Machine-learning estimates (not simulated directly)

Task: estimate the ML-r²SCAN+rVV10 result for NiSi2(111)/BiOCl monolayer.
Answer: work of adhesion W_adh for rigid separation 0.25 J m⁻²

Task: estimate the ML-r2SCAN meta-GGA result for Ti4MnAl5Si4Ni10 (Pbam).
Answer: electrical resistivity at 300 K 71 μΩ·cm

Task: estimate the ML-r²SCAN+rVV10 result for a (114)-oriented orthorhombic Mo5 Os1 Ta6 surface (Immm).
Answer: surface energy 3.42 J m⁻²

Task: estimate the ML-r2SCAN meta-GGA result for Nb5Sb4 on top of InAlAs2(001).
Answer: interface energy E_int 0.87 J m⁻²

Q: What does ML-r²SCAN+rVV10 with HSE06 band edges give for a v_Mg center in trigonal Mg2 S1 Se1 (P3m1) (at the chemical potential limit most favorable to the defect) (remark: further charges may be stable)?
A: The energy of defect formation with the Fermi level at the gap centre is 1.96 eV.

Task: estimate the ML-r²SCAN and r²SCAN+rVV10 result for Te4As6Pb3S8 (R3).
Answer: high-frequency dielectric constant ε_∞ 10.5

Task: estimate the ML-r2SCAN meta-GGA result for a (110)-oriented cubic Y6Al2CH surface (Fm-3m).
Answer: work function 2.86 eV

Task: estimate the ML-r2SCAN meta-GGA result for La2YAu3 (Cmmm).
Answer: formation enthalpy -0.86 eV atom⁻¹

Task: estimate the ML-r²SCAN+rVV10 result for Sb46Ge27Se27 glass (remark: a learned potential made the glass).
Answer: gravimetric density 5.53 g/cc

Q: What does ML-r²SCAN+rVV10 with HSE06 band edges give for a v_P center in rhombohedral Bi1 P1 Se3 (R3m) (at the chemical potential limit most favorable to the defect) (remark: further charges may be stable)?
A: The energy of defect formation with the Fermi level at the gap centre is 0.09 eV.

Task: estimate the ML-r²SCAN+rVV10 result for monoclinic Br12 In1 Pb2 Se1 Ta3 (Cm).
Answer: effective mass of electrons 2.9 m_0

Task: estimate the ML-r²SCAN+rVV10 result for Cs2Ge2S5 (Pbca) (at 300 K).
Answer: k_L (no isotope scattering) 0.47 W m-1 K-1